Task: estimate the ML-r²SCAN result for orthorhombic Sc2Ag2ZnSi (#26).
Answer: formation energy from the elements -0.40 eV atom⁻¹

Q: What does ML-HSE06, on the structure from r2SCAN+U give for Mg15MoSi16O48 (Cm)?
A: The electronic part of the relative permittivity (ε_el) is 3.07.

Q: What does ML-HSE06 give for orthorhombic KNbTeO6 (#74)?
A: The formation energy from the elements is -1.92 eV atom⁻¹.

Q: What does ML-r²SCAN give for the (001) surface of PdAl3 (C2/m)?
A: The workfunction is 4.38 eV.

Task: estimate the ML-HSE06 result for monoclinic Ag4GaTa3O12 (#11).
Answer: predicted bandgap energy 0.00 eV

Task: estimate the ML-r2SCAN+rVV10 result for a Bi(01-12) contact to 1L BiOBr.
Answer: unrelaxed interfacial cleavage energy 0.25 J/m2

Q: What does ML-HSE06 + spin-orbit coupling give for a Si/Si0.78125Ge0.1875Sn0.03125 heterostructure on Ge(001) (remark: this method failed a lab check)?
A: The conduction band offset ΔE_c (positive if lower in the first layer) is 0.22 eV.

Q: What does ML-r²SCAN give for hexagonal LiMgTa2O4F (10-12) (#188) (from the bulk band edges)?
A: The valence band maximum below the vacuum level is 4.33 eV.

Q: What does ML-r2SCAN with HSE06 band edges give for Al on P's site in ZnAl6GeP8 (Cm) (in the growth that favours it most) (remark: further charges may be stable)?
A: The defect formation energy E^f for a mid-gap Fermi level is 3.59 eV.

Task: estimate the ML-r²SCAN result for rhombohedral BaSr3Ca3 (#148).
Answer: predicted bandgap energy 0.00 eV

Q: What does ML-r2SCAN with HSE06 band edges give for a MoSi2 contact to CdSe(10-10) (remark: this method failed a lab check)?
A: The Schottky barrier Φ_n is -0.07 eV.

Q: What does ML-r²SCAN give for trigonal TiTa3C2As2 (#156)?
A: The predicted bandgap energy is 0.00 eV.

Task: estimate the ML-HSE06 + spin-orbit coupling result for an AlP/In0.25Al0.75As0.3125P0.6875 heterostructure on InP(001) (remark: this method failed a lab check).
Answer: valence band offset ΔE_v (positive if lower in the second layer) -0.13 eV

Task: estimate the ML-HSE06 + spin-orbit coupling result for In0.25Al0.0625Ga0.6875Sb/In0.125Al0.1875Ga0.6875As0.125Sb0.875 on GaSb(001) (remark: this method failed a lab check).
Answer: conduction band offset ΔE_c (positive if lower in the first layer) 0.01 eV

Task: estimate the ML-r2SCAN+rVV10 result for the TiS3(101)/Si(100) interface, fit 4 (remark: this method failed a lab check).
Answer: work of separation (WoS) 1.42 J/m2

Task: estimate the ML-r2SCAN+rVV10 result for ScSeCl (P21/c).
Answer: formation energy from the elements -2.19 eV atom⁻¹

Q: What does ML-r2SCAN+rVV10 give for a-Se0.56Sb0.28Sn0.16 (remark: a learned potential made the glass)?
A: The elastic modulus (E) is 22.2 GPa.

Task: estimate the ML-r2SCAN with HSE06 band edges result for an YB2 contact to ZnO(10-10) (remark: this method failed a lab check).
Answer: Schottky barrier Φ_n -0.19 eV

Q: What does ML-r2SCAN+D3 give for a-Te0.48Si0.31Sb0.15S0.06 (remark: a learned potential made the glass)?
A: The formation energy is -0.02 eV atom⁻¹.

Task: estimate the ML-HSE06 result for cubic Ta2BSe2 (#220).
Answer: predicted bandgap energy 0.00 eV

Q: What does ML-r²SCAN give for amorphous silicon lanthanum boron aluminum oxynitride (La/(Si+La+B+Al) = 0.29, B/(Si+La+B+Al) = 0.14, Al/(Si+La+B+Al) = 0.05, N/(N+O) = 0.41) (remark: a learned potential made the glass)?
A: The static relative permittivity ε_r is 12.4.

Q: What does ML-r2SCAN with hybrid band edges give for Sc0.6La0.4O1.5/GaN (remark: a learned potential made the glass; this method failed a lab check)?
A: The electron barrier height is 1.74 eV.

Q: What does ML-r2SCAN+rVV10 give for a-Zr0.83Se0.09P0.08 (remark: a learned potential made the glass)?
A: The elastic modulus (E) is 88 GPa.

Q: What does ML-r2SCAN+rVV10 with HSE06 band edges give for the Ge4As2Te7(0001)/Ge(111) heterojunction?
A: The valence band offset ΔE_v (positive if lower in the substrate) is 0.04 eV.

Q: What does ML-r2SCAN+rVV10 with HSE06 band edges give for I4/mmm Ca4As2O(001) on Imm2 SrSi6N8(010)?
A: The valence band offset ΔE_v (positive if lower in the substrate) is 1.39 eV.

Q: What does ML-r²SCAN give for trigonal Cd2AlSbSe2 (#156)?
A: The bulk modulus is 51.5 GPa.

Q: What does ML-r2SCAN on a learned potential's paths give for barium vacancy (V_Ba) diffusion in hexagonal BaPb4O9 (#188) (ion charge: 2, path: the easiest)?
A: The migration barrier is 2.12 eV.

Q: What does ML-r²SCAN give for the (110) surface of Sr2ZnPtO6 (I4/m)?
A: The OOH adsorption energy using the regularized-restored SCAN (r²SCAN) functional is 3.53 eV.

Q: What does ML-r2SCAN+rVV10 give for Tb4Zn3Al (Pmmm)?
A: The modulus of rigidity (G) is 39.3 GPa.

Q: What does an ML model of the study of adsorption in HSE06 (starting from r2SCAN's structures) give for orthorhombic ordered Hf0.25Ti0.75N (201) (#65)?
A: The energy of adsorption of HCOO from the Heyd–Scuseria–Ernzerhof (HSE06) functional is -2.66 eV.

Task: estimate the ML-HSE06 result for triclinic Cd2InAg9GeS10 (001) (#2) (from the bulk band edges).
Answer: valence band maximum below the vacuum level 5.95 eV

Q: What does an ML model of a dielectric-dependent hybrid + spin-orbit coupling give for β-Al0.25In0.25Ga1.5O3/β-Al0.5Ga1.5O3 on β-In0.25Ga1.75O3(001) (remark: this method failed a lab check)?
A: The valence band offset ΔE_v (positive if lower in the second layer) is -0.04 eV.